Q: What does ML-DFT (r2SCAN) give for a neutral Mg vacancy in Mg3SSe2 (space group Cc) (Mg-rich)?
A: The defect formation energy is 5.84 eV.

Q: What does ML-DFT (r2SCAN) give for a neutral N vacancy in ReN (space group R-3m) (N-rich)?
A: The defect formation energy is 1.38 eV.

Q: What does ML-DFT (r2SCAN) give for a neutral Fe vacancy defect (Vac_Fe) in iron nitride (Fe₃N₈) (space group C2/m) (μ_Fe at the Fe-rich limit)?
A: The defect formation energy is 1.22 eV.

Task: estimate the ML-DFT-PBEsol result for a neutral Pd vacancy defect (Vac_Pd) in Pt₆Pd₁₇Ge₄Si₃ (space group I4mm) (μ_Pd at the Pd-rich limit).
Answer: defect formation energy 0.83 eV